Surrogate-model predictions

formula  method  interfacial work of separation [J/m²]
Im-3m V(111) on R-3m Sb(0001)  ML-r2SCAN+rVV10  2.98